Estimated by a model fitted to DFT

hexagonal AuSn(101̄1) with a tetragonal NbRu(101) overlayer was studied in ML-predicted r²SCAN+rVV10, where its work of separation equals 3.1 J/m^2.
rhombohedral NaLuS₂(101̄4) with a tetragonal YSi₂(001) overlayer was studied in ML-predicted r²SCAN+rVV10 (remark: this method failed a lab check: work of separation), where its work of separation equals 0.8 J/m^2.
Within ML-predicted r²SCAN+rVV10, cubic Ca₃SnO(110) with a sillenite-type Bi₁₂SiO₂₀(110) overlayer is found to have a work of separation of 2.3 J/m^2.
Pnnm Zr2Se(110) on Fm-3m CoSi2(111) was studied in ML-predicted r²SCAN+rVV10, where its work of separation equals 3.7 J/m^2.
Within ML-predicted r²SCAN+rVV10, a CoAl(110) coating on YVO₄(110) (zircon type) (remark: this method failed a lab check: a work of adhesion's change between two substrates) is found to have a work of separation of 1.2 J/m^2.
Within ML-predicted r²SCAN+rVV10, Ni(001) on RhSi(110) (FeSi structure) (remark: this method has passed no lab check, and failed one on pairs that react) is found to have a work of separation of 4 J/m^2.
Within ML-predicted r²SCAN+rVV10, P42/mnm IrO2(100) on C2/m HgCdO2(11-1) (remark: this method failed a lab check: work of separation) is found to have a work of separation of 1.4 J/m^2.
Within ML-predicted r²SCAN+rVV10, hexagonal Ti(0001) with a B1 NdTe(100) overlayer is found to have a work of separation of 2.1 J/m^2.
Fe(110) on B-ended NbB2(0001) (aluminium diboride structure) was studied in ML-predicted r²SCAN+rVV10 (remark: this method has passed no lab check, and failed one on pairs that react), where its work of separation equals 4.7 J/m^2.
Within ML-predicted r²SCAN+rVV10, rhombohedral Zr₃O(0001) with a Cu3Au-type HfIr₃(111) overlayer is found to have a work of separation of 5.4 J/m^2.
monoclinic HfSe₃(001) with a TiSi₂(010) (Cmcm) overlayer was studied in ML-predicted r²SCAN+rVV10 (remark: this method failed a lab check: work of separation), where its work of separation equals 1.8 J/m^2.
Within ML-predicted r²SCAN+rVV10, Cmce Ga(001) on Fm-3m BaO(100) (remark: this method failed a lab check: work of separation) is found to have a work of separation of 0.8 J/m^2.
Within ML-predicted r²SCAN+rVV10, antifluorite Rh₂P(111) with a tetragonal Ta₂Ni(211) overlayer is found to have a work of separation of 4.6 J/m^2.
trigonal Li₂ZrF₆(101̄0) with a rhombohedral Bi₄Te₃(101̄4) overlayer was studied in ML-predicted r²SCAN+rVV10, where its work of separation equals 0.2 J/m^2.
bct In(110) with a tetragonal Ba₂Nb₅O₉(001) overlayer was studied in ML-predicted r²SCAN+rVV10, where its work of separation equals 0.9 J/m^2.
Within ML-predicted r²SCAN+rVV10, Fd-3m ScNi2(111) on P-6m2 WC(10-10) is found to have a work of separation of 4.8 J/m^2.